Estimates from a network trained on simulations for known or invented materials:

We ran ML-r²SCAN on orthorhombic PrGa4FeNiIr3 [#57] and found that its plasma frequency ωp is 2.72 eV. We ran ML-r2SCAN with HSE06 band edges on a Ca_Ba center in tetragonal BaMgPCl [#129] (growth conditions giving the lowest defect formation energy) (remark: further charges may be stable) and found that its E_form (EF at midgap) is 0.51 eV. When a (001) slab of orthorhombic La3Zn2Ni10B [#35] is calculated with ML-BEEF-vdW, on RPBE's structures, the ΔE_ads of H* (DFT, BEEF-vdW) is -0.66 eV. We ran ML-r²SCAN on RbBaRhH6 [F-43m] and found that its average electron effective mass is 0.79 m_0. When the Sb(0001)–Li2O(110) interface is calculated with ML-r2SCAN+rVV10 with HSE06 band edges, the Ec − EF at the interface is 4.51 eV. When (Li,V)Ox-inserted amorphous SiO2/HfO2 (inserted cations: 75% Li, 25% V) is calculated with ML-r²SCAN (remark: a learned potential made the glass; this method failed a lab check; the HfO2 is largely crystalline), the Vth shift is -0.825 V. When a Se_As center in tetragonal CuGa2AsSe2 [#119] is calculated with ML-r2SCAN with HSE06 band edges (remark: further charges may be stable), the trap level Et − Ev (1+/0) is 0.87 eV. When glassy H2N10Si88 (2.344 g/cm3) is calculated with ML-r2SCAN+rVV10 (remark: a learned potential made the glass), the E-modulus is 120 GPa. We ran ML-r²SCAN on tetragonal Sc4HfNi5 [#123] and found that its plasma frequency ωp is 5.51 eV. We ran ML-r2SCAN+U on monoclinic Fe2NiPt3S12 [#8] and found that its shear modulus G is 42.3 GPa. When a neutral V_N center in trigonal Na2Ta3N4 [#164] (N-rich conditions) is calculated with ML-r²SCAN, the formation enthalpy is 3.08 eV. When orthorhombic BaMg2Ag [#63] is calculated with ML-r²SCAN, the bulk modulus B0 is 28.4 GPa. When trigonal PrGa2Si4Pt2 [#164] is calculated with ML-GGA-PBEsol, the formation energy from the elements is -0.61 eV per atom. We ran ML-r2SCAN with hybrid band edges on the SiGe/a-Sr0.6B0.4O0.73N0.31 interface (remark: a learned potential made the glass; this method failed a lab check) and found that its ΔEc (insulator relative to the semiconductor) is 1.49 eV. When Li3Mg4CoO8 [C2/m] is calculated with ML-r²SCAN, the formation energy from the elements is -2.31 eV per atom. We ran ML-r2SCAN+rVV10 on Sc8Fe3Ir3Se2S18 [R3] and found that its formation energy from the elements is -1.42 eV per atom.